Estimates from a network trained on simulations for known or invented materials.

According to ML-r2SCAN with hybrid band edges, an a-Hf<sub>0.7</sub>P<sub>0.3</sub>O<sub>2.15</sub>/InGaP<sub>2</sub> stack (remark: a learned potential made the glass; this method failed a lab check) has a conduction-band edge of Hf<sub>0.7</sub>P<sub>0.3</sub>O<sub>2.15</sub> above that of InGaP<sub>2</sub> of 2.71 eV.
At the ML-DFT-r2SCAN level, Mg<sub>2</sub>H<sub>3</sub>F [Cmcm, no. 63] shows an ε<sub>inf</sub> of 2.86.